# Estimates from a network trained on simulations for possibly hypothetical materials

According to ML-r²SCAN+rVV10 with HSE06 band edges, a cubic Ca$_3$SnO (110)/trigonal Mg$_3$Nb$_6$O$_{11}$ (01$\bar{1}$2) junction has a valence offset (film less substrate) of 0.98 eV.

At the ML-r²SCAN+rVV10 with HSE06 band edges level, a γ-Ca$_2$GeO$_4$ (100)/cubic Cu$_3$NbSe$_4$ (100) junction shows a valence offset (film less substrate) of -1.34 eV.

According to ML-r²SCAN+rVV10 with HSE06 band edges, a rhombohedral RbSmSe$_2$ (10$\bar{1}$4)/hexagonal CdSe (10$\bar{1}$0) junction (remark: 4f levels left out) has a valence offset (film less substrate) of 0.04 eV.

According to ML-r²SCAN+rVV10 with HSE06 band edges, a trigonal Si$_3$N$_4$ (10$\bar{1}$0)/orthorhombic RuP$_2$ (010) junction has a valence offset (film less substrate) of -1.22 eV.

At the ML-r²SCAN+rVV10 with HSE06 band edges level, a hexagonal MoS$_2$ (0001)/orthorhombic BiInO$_3$ (100) junction shows a valence offset (film less substrate) of 1.14 eV.

At the ML-r²SCAN+rVV10 with HSE06 band edges level, Fm-3m Li2Se(111) on P63mc CdSe(10-10) shows a valence offset (film less substrate) of -0.33 eV.

At the ML-r²SCAN+rVV10 with HSE06 band edges level, a cubic ZnTe (100)/cubic CsPbBr$_3$ (100) junction shows a valence offset (film less substrate) of 0.36 eV.

According to ML-r²SCAN+rVV10 with HSE06 band edges, P21/c ZrO2(110) on Pmc21 InGaN2(110) [wurtzite (10-10)] has a valence offset (film less substrate) of -1.59 eV.